Surrogate-model predictions for materials that may not exist:

formula	space group	case	functional	remark	result
pseudobrookite Sc2TiO5	-	-	ML-r²SCAN+U	-	predicted band gap 3.73 eV
CuAsSe	Pbcn	-	ML-HSE06	-	predicted band gap 0.17 eV
Sc3C4	P4/n	(0 0 1) slab	ML-RPBE	-	H adsorption energy (RPBE) -0.40 eV
Cs8TeSe3	Pm-3m	interstitial Se	ML-HSE06	further charges may be stable	charge-state transition level (0/+) referenced to the VBM 0.23 eV